Estimated by a model fitted to DFT

compound & functional & remark & result \\
\hline
BaCl₂(100) (Pnma) grown on PbCl₂(100) (Pnma) & ML-predicted r²SCAN+rVV10 & - & work of separation per unit area 0.46 J/m^2 \\
Mg(0001) on VB(111) (CrB structure) & ML-predicted r²SCAN+rVV10 & this method has passed no lab check, and failed one on pairs that react & interface separation energy 2.36 J/m^2 \\
WSi₂(101) (I4/mmm) grown on CeO₂(110) (Fm3̄m) & ML-predicted r²SCAN+rVV10 & this method failed a lab check: work of separation & work of separation per unit area 1.59 J/m^2 \\
K₂Pt(110) (Fm3̄m) grown on NdGaO₃(100) (Pnma) & ML-predicted r²SCAN+rVV10 & - & work of separation per unit area 1.24 J/m^2 \\
CuAu₃(110) (Pm3̄m) grown on ScS(100) (Fm3̄m) & ML-predicted r²SCAN+rVV10 & - & work of separation per unit area 1.71 J/m^2 \\
P63/mmc Ti2AlC(0001) on P21/m ZrSe3(001) & ML-predicted r²SCAN+rVV10 & this method failed a lab check: work of separation & work of separation per unit area 3.13 J/m^2 \\
Pnma Co2Si(001) on I4/mcm Nb5Si3(110) & ML-predicted r²SCAN+rVV10 & - & work of separation per unit area 4.47 J/m^2 \\
Na₂S(110) (Fm3̄m) grown on AgInS₂(110) (I4̄2d) & ML-predicted r²SCAN+rVV10 & - & work of separation per unit area 0.75 J/m^2 \\
MgAg(111) (Pm3̄m) grown on Bi₂OS₂(001) (P4/nmm) & ML-predicted r²SCAN+rVV10 & this method failed a lab check: work of separation & work of separation per unit area 0.81 J/m^2 \\
B₁₃C₂(0001) (R3̄m) grown on YCu₅(0001) (P6/mmm) & ML-predicted r²SCAN+rVV10 & - & work of separation per unit area 3.55 J/m^2 \\
P63/mmc Ti2InN(0001) on P21/m MoTe2(001) & ML-predicted r²SCAN+rVV10 & - & work of separation per unit area 2.12 J/m^2 \\
I4/mmm Rb2HgO2(101) on P-4m2 InGaAs2(100) [zincblende (110)] & ML-predicted r²SCAN+rVV10 & - & work of separation per unit area 0.27 J/m^2 \\
LuRh₂(111) (Fd3̄m) grown on Co₂MnSi(111) (Fm3̄m) & ML-predicted r²SCAN+rVV10 & - & work of separation per unit area 4.2 J/m^2 \\
Co₂Al₉(101) (P2₁/c) grown on Cu₃AsS₄(010) (Pmn2₁) & ML-predicted r²SCAN+rVV10 & this method failed a lab check: work of separation & work of separation per unit area 2.24 J/m^2 \\
Be(101̄1) (P6₃/mmc) grown on RbAu(110) (Pm3̄m) & ML-predicted r²SCAN+rVV10 & this method failed a lab check: work of separation & work of separation per unit area 1.33 J/m^2 \\
Ca(110) (Fm3̄m) grown on LaRu₂(110) (Fd3̄m) & ML-predicted r²SCAN+rVV10 & - & work of separation per unit area 2.19 J/m^2 \\